Values estimated by a neural network for possibly hypothetical materials

Formula & Space group & Case & Functional & Result \\
\hline
AlNaK₂As₂ & Ibam & - & ML-PBE0 & predicted Eg 2.5 eV \\
silver & Fm3̄m & dilute-limit Sr incorporation & ML-r2SCAN & ΔH_sol (elemental solute reference) 0.2 eV \\
CaSiO₂ & R3 & - & ML-r2SCAN & shear modulus G 36 GPa \\
Al3Fe3Te2 & P4/nmm & - & ML-r²SCAN+rVV10 & shear modulus G 27 GPa \\